Estimates for ideal, clean interfaces

Q: What does estimated r²SCAN+rVV10 give for Al(001) on Pd2Si(10−11) (remark: this method has passed no lab check, and failed one on pairs that react)?
A: The work of separation is 2.78 J/m².

Task: estimate the estimated r²SCAN+rVV10 result for Pd(111) on B-terminated MgB2(0001) (remark: this method has passed no lab check, and failed one on pairs that react).
Answer: work of separation 4.36 J/m²

Q: What does estimated r²SCAN+rVV10 give for Sb(01-15) covered by ZrSiS(001)?
A: The work of separation is 0.3 J/m².

Q: What does estimated r²SCAN+rVV10 give for CsS(010) covered by MgAl2C2(0001)?
A: The work of separation is 0.49 J/m².

Task: estimate the estimated r²SCAN+rVV10 result for Cmcm CrB(021) on Pmmn Cu3Al(100).
Answer: work of separation 4.17 J/m²

Task: estimate the estimated r²SCAN+rVV10 result for LaCu2(10-10) covered by Ti3Al(0001).
Answer: work of separation 3.07 J/m²

Task: estimate the estimated r²SCAN+rVV10 result for GaSb(110) covered by Ag2GeS3(100).
Answer: work of separation 0.26 J/m²

Q: What does estimated r²SCAN+rVV10 give for TiAlN2(001) [rock salt (100)] covered by Pd(111)?
A: The work of separation is 3.5 J/m².